Machine-learning estimates, not calculations

Formula  Symmetry  System  Method  Remark  Result
bixbyite yttrium oxide  -  V(O)-mediated As(O) diffusion, 1+ charge state  ML-HSE06 hybrid DFT  -  migration barrier 2.22 eV
BeO  P63mc  S migration by the interstitial mechanism, wurtzite, charge -2  ML-predicted r2SCAN meta-GGA  -  migration barrier 2.5 eV
alpha-quartz SiO2  P3221  As on Si's site next to Li on Si's site  estimated HSE06 hybrid DFT  shallow levels aren't counted  ε(2-/4-) − Ev 6.85 eV
bixbyite indium oxide  Ia3̄  F-Cr pair (F(O)–Crᵢ)  ML-estimated HSE06 hybrid DFT  -  pair binding energy for neutral pair from neutral constituents (isolated defects minus complex) 0.12 eV
2H-tungsten disulfide  -  Zn-H pair (Zn(W)–Hᵢ)  ML-estimated HSE06 hybrid DFT  -  pair binding energy for (Zn(W)-Hᵢ)⁻ formed from Zn(W)²⁻ + Hᵢ⁺ (isolated defects minus complex) 1.66 eV
CuAu-I ordered InGaAs2  P-4m2  Br on As's site next to a vacancy of Ga, an ordered alloy  ML-HSE06 hybrid DFT  shallow levels aren't counted  ε(0/-) − Ev 0.14 eV
wurtzite gallium nitride  -  Ba-Ga pair (Ba(Ga)–Gaᵢ)  ML-HSE06 hybrid DFT  shallow levels aren't counted  ε(2+/0) − Ev 2.85 eV
monoclinic gallium oxide  -  Ca-Co pair (Ca(Ga)–Coᵢ)  estimated HSE06 hybrid DFT  -  pair binding energy for (Ca(Ga)-Coᵢ)⁺ formed from Ca(Ga)⁻ + Coᵢ²⁺ (isolated defects minus complex) 0.99 eV